Surrogate-model predictions

When HfW₂(111) on a BaPdS₂(110) substrate is calculated with ML-predicted r2SCAN+rVV10 (remark: this method failed a lab check: work of separation), the work of separation is 3.3 J/m².